# Machine-learning estimates for known or invented materials (not first-principles results)

[ML-r2SCAN+rVV10] EuMg2Ag6Sn6Cl24 [P-1]: electron effective mass = 0.83 mₑ
[ML-r2SCAN] Fr3La(PO4)2 [P-3m1]: electron effective mass = 0.53 mₑ
[ML-r2SCAN+rVV10] BaNiS6 [P-1]: electron effective mass = 1.39 mₑ
[ML-r2SCAN] Cs4TeF10 [C2/m]: electron effective mass = 3.3 mₑ
[ML-r2SCAN+rVV10] C12H15Cl2NO2S [Cc]: electron effective mass = 7.3 mₑ
[ML-r2SCAN] potassium fluoride (KF) [Fm-3m]: electron effective mass = 0.54 mₑ
[ML-r2SCAN+rVV10] RbYMnTe3 [Cmcm]: electron effective mass = 2.08 mₑ
[ML-r2SCAN+rVV10] RbKAu2S2 [Amm2]: electron effective mass = 0.48 mₑ